Surrogate-model predictions

We ran ML-estimated r2SCAN+rVV10 on F-43m BAs(111)B on P63/mmc K3As(10-10) and found that its work of separation (WoS) is 1.23 J/m^2. When a V₃Sb(110) (Pm3̄n)/Rh(111) (Fm3̄m) stack is calculated with ML-estimated r2SCAN+rVV10, the work of separation (WoS) is 6.03 J/m^2. We ran ML-estimated r2SCAN+rVV10 on a Pd(111) (Fm3̄m)/KSmS₂(101̄4) (R3̄m) stack (remark: this method failed a lab check: work of separation) and found that its work of separation (WoS) is 1.5 J/m^2. When a SrPd₅(0001) (P6/mmm)/CuGaS₂(103) (I4̄2d) stack is calculated with ML-estimated r2SCAN+rVV10 (remark: this method failed a lab check: work of separation), the work of separation (WoS) is 2.04 J/m^2. We ran ML-estimated r2SCAN+rVV10 on W(110)/rock salt-type LiCl(001) (remark: this method failed a lab check: a work of adhesion's change between two substrates) and found that its interfacial cleavage energy is 0.36 J/m^2. We ran ML-estimated r2SCAN+rVV10 on a Cu₂CdGeTe₄(001) (I4̄2m)/MgO(100) (Fm3̄m) stack and found that its work of separation (WoS) is 0.54 J/m^2. We ran ML-estimated r2SCAN+rVV10 on a LaSn₃(100) (Pm3̄m)/ZrSiS(001) (P4/nmm) stack and found that its work of separation (WoS) is 1.07 J/m^2. We ran ML-estimated r2SCAN+rVV10 on a NbN(101̄1) (P6̄m2)/TaB(010) (Cmcm) stack and found that its work of separation (WoS) is 4.28 J/m^2.